Predictions of a model fitted to DFT for materials that may not exist (not calculations).

Ba6Ga4CuAs4Au in R-3m by ML-r2SCAN meta-GGA => elastic tensor component C44 22.0 GPa
InK₄SbCl₁₂ in P4/mmm, No. 123 by ML-r2SCAN meta-GGA => E_g (r2SCAN, no SOC) 1.26 eV
AuCr₆V₅Se₆S₁₆ in P4/mmm, No. 123 by ML-r2SCAN+rVV10 => spin polarization of the current 25 %
C₃₈H₃₄Rh₆ in P6₃/mcm, No. 193 by ML-r2SCAN with spin–orbit coupling => spin-splitting parameter α of the valence band 0.0000 eV Å
Zn₂Ni₂Sr₃P₄ in P-3m1, No. 164 by ML-r2SCAN meta-GGA => C_abs/V of a small sphere in water (700–1350 nm) 10.3 μm²/μm³
Li7Zr8O24 in P1, (001) surface, from the bulk band edges by ML-r2SCAN meta-GGA => CBM depth below vacuum 4.96 eV
Bi₃Ho₃Sr₄Ba₂O₁₈ in P-3m1, No. 164 by ML-r2SCAN meta-GGA => phonon band centre 273 cm-1
Ti₃GeC₂ MAX phase by ML-r2SCAN meta-GGA => Debye temperature Θ_D based on the mean phonon frequency ⟨ω⟩ 712 K
NiBa₄Sb₃O₁₂ in Im-3m, No. 229 by ML-r2SCAN+U => DOS at the Fermi level 0.076 per eV per atom
NaCrY₄ in P4/mcc, No. 124 by ML-r2SCAN meta-GGA => interband contribution to ε_2 at 1 eV 30.9
Rh₅MoIr₆ in Cmmm, No. 65 by ML-r2SCAN meta-GGA => R_min at the reflectivity dip 72.6 %
CrAlF₆ in R-3, No. 148 by ML-r2SCAN shifted to the HSE06 gap => lowest photon energy with direct absorption coefficient α_dir ≥ 10 μm⁻¹ 7.70 eV